Estimated by a model fitted to DFT

We ran ML-estimated HSE06 on interstitial Ru [0] in ZrO2 [P21/c] (monoclinic) and found that its migration barrier is 2.51 eV.

When Sr_int in charge state +2 in ZrSiO4 [I41/amd] (zircon-type) is calculated with surrogate r2SCAN, the migration energy is 0.38 eV.